Surrogate-model predictions

Calculations on cubic CoCr2O4 (110)/α-Ge3N4 (10-10) with estimated r2SCAN+rVV10 yield a work of separation W_sep of 2.26 J/m².
Calculations on Pnma Sb2S3(100) on Cc Ga2Se3(010) with estimated r2SCAN+rVV10 yield a work of separation W_sep of 0.32 J/m².
Calculations on cubic AlSb (110)/tetragonal Ba2PbO4 (110) with estimated r2SCAN+rVV10 yield a work of separation W_sep of 1.9 J/m².
Calculations on I41/amd YSi2(001) on Pm-3m TlCl(100) with estimated r2SCAN+rVV10 (remark: this method failed a lab check: work of separation) yield a work of separation W_sep of 0.42 J/m².
With estimated r2SCAN+rVV10, we obtain for hexagonal Ti (0001)/cubic RhSi (100) a work of separation W_sep of 4.34 J/m².
Calculations on tetragonal Mo5Ge3 (100)/anti-Ruddlesden–Popper Ca4Bi2O (001) with estimated r2SCAN+rVV10 (remark: this method failed a lab check: work of separation) yield a work of separation W_sep of 1.32 J/m².
With estimated r2SCAN+rVV10, we obtain for AgMg(110) on TaN(11−20) (ε-TaN structure) (remark: this method has passed no lab check, and failed one on pairs that react) a work of separation W_sep of 1.65 J/m².
With estimated r2SCAN+rVV10, we obtain for β-WP2 (010)/orthorhombic Ca2SnO4 (101) (remark: this method failed a lab check: work of separation) a work of separation W_sep of 1.05 J/m².
Calculations on monoclinic Nb2Se (001)/trigonal CaMg2As2 (10-11) with estimated r2SCAN+rVV10 (remark: this method failed a lab check: work of separation) yield a work of separation W_sep of 0.77 J/m².
With estimated r2SCAN+rVV10, we obtain for cubic Fe (110)/orthorhombic Ag2GeS3 (100) (remark: this method failed a lab check: work of separation) a work of separation W_sep of 1.94 J/m².
Calculations on tetragonal Sr2TiO4 (001)/tetragonal Ga2AsP (100) [zincblende (110)] with estimated r2SCAN+rVV10 yield a work of separation W_sep of 0.92 J/m².
With estimated r2SCAN+rVV10, we obtain for TaN-terminated tungsten carbide-type TaN (10−11) with an Ir (111) overlayer (remark: this method has passed no lab check, and failed one on pairs that react) a work of separation W_sep of 3.83 J/m².
Calculations on tetragonal LaOF (101)/orthorhombic AgCuS (001) with estimated r2SCAN+rVV10 yield a work of separation W_sep of 0.68 J/m².
With estimated r2SCAN+rVV10, we obtain for R-3m Pt3Te4(0001) on P21 Te2O5(100) (remark: this method failed a lab check: work of separation) a work of separation W_sep of 0.68 J/m².
Calculations on hexagonal HfB2 (11-20)/cubic ScPt3 (100) with estimated r2SCAN+rVV10 yield a work of separation W_sep of 4.59 J/m².
With estimated r2SCAN+rVV10, we obtain for R-3c Al2O3(01-12) on Fm-3m K2S(110) a work of separation W_sep of 0.64 J/m².
With estimated r2SCAN+rVV10, we obtain for cubic ScPt3 (111)/fcc Pb (111) a work of separation W_sep of 2.27 J/m².
Calculations on P63mc MgTe(11-20) on Fm-3m Cs2TeBr6(100) with estimated r2SCAN+rVV10 yield a work of separation W_sep of 0.23 J/m².
With estimated r2SCAN+rVV10, we obtain for cubic TiRu (110)/orthorhombic Ti3B4 (001) a work of separation W_sep of 3.72 J/m².
Calculations on 2H-AgAlO2 (10-10)/cubic CsAu (110) with estimated r2SCAN+rVV10 yield a work of separation W_sep of 0.64 J/m².
With estimated r2SCAN+rVV10, we obtain for P-3m1 BaMg2Sb2(0001) on Fm-3m NaBr(100) a work of separation W_sep of 0.42 J/m².
Calculations on R-3m LiRhO2(10-14) on I4/mmm Ba3In2O6(001) with estimated r2SCAN+rVV10 yield a work of separation W_sep of 1.16 J/m².
Calculations on cubic Laves phase HfMo2 (110)/bcc Mo (110) with estimated r2SCAN+rVV10 yield a work of separation W_sep of 5.12 J/m².
With estimated r2SCAN+rVV10, we obtain for chalcopyrite MgGeP2 (001)/orthorhombic CoAsS (010) a work of separation W_sep of 1.27 J/m².